Machine-learning estimates, not calculations

4H-SiC in P63mc, K on Si's site next to vanadium (V, which isn't a vacancy) on Si's site; estimated hybrid DFT (HSE06); pairing energy (positive if bound) for K_Si′ + vanadium_Si^• -> (K_Si–vanadium_Si)^× 1.38 eV
polar orthorhombic HfO2, H at an interstitial site directly beside Ti occupying one Hf site; surrogate HSE06; binding energy (attraction positive) for Ti_Hf(0) + H_i(+1) → Ti_Hf–H_i(+1) 0.21 eV
diamond cubic Si, interstitial Si atom directly beside the Co_i defect; ML-predicted HSE06; binding energy of the pair in charge state 0 1.56 eV
2H-AlN, Cl in place of one N atom next to a Li_Al substitution; estimated HSE06; energy gain upon Cl_N(+2) + Li_Al(0) → Cl_N–Li_Al(+2) 1.44 eV
zinc-blende GaP, Cl_P-Mg_Ga complex; ML-HSE06; neutral-state association energy 2.57 eV
bulk 2H-WSe2, La atom occupying a W site next to the W vacancy; ML-estimated HSE06; fixed-charge binding energy (q = +1) 2.51 eV
wurtzite GaN in P63mc, Br substituting for N and an extra Ga atom between lattice sites side by side; estimated HSE06; binding energy of the complex formed via Br_N(0) + Ga_i(+1) → Br_N–Ga_i(+1) 0.48 eV
β-Si3N4, complex of B replacing a Si atom and Ga replacing a Si atom; surrogate HSE06; binding energy (positive if they attract) (Fermi level at the conduction band's bottom) -0.53 eV
crystalline InGaZnO4, with Ga and Zn ordered in rows, complex of Y occupying one Zn site and substitutional Ge on the In site at nearest-neighbour separation; estimated HSE06; binding energy (positive if they attract) (Fermi level at mid-gap) -0.15 eV
Hf0.5Zr0.5O2 in hafnia's polar orthorhombic form, with Hf and Zr in alternate (001) planes, P at an O site beside Fe at a Hf site; ML-estimated HSE06; pair binding energy (Fe_Hf(-1) + P_O(+2) → Fe_Hf–P_O(+1)) 2.12 eV